A fitted model's guesses.

YZr2Cu (Immm), neutral Cu vacancy, Cu-rich by ML-r2SCAN meta-GGA -> defect formation energy 1.2 eV